Surrogate-model predictions

* 4H-SiC, first-neighbour pair formed by As on the Si sublattice and the Mg-on-Si substitution: estimated HSE06 complex binding energy for total charge -1 0.9 eV
* monoclinic HfO2, Sc-on-Hf substitution and a single N atom replacing O side by side: surrogate HSE06 energy gain upon N_O(+4) + Sc_Hf(-1) → N_O–Sc_Hf(+3) 1.47 eV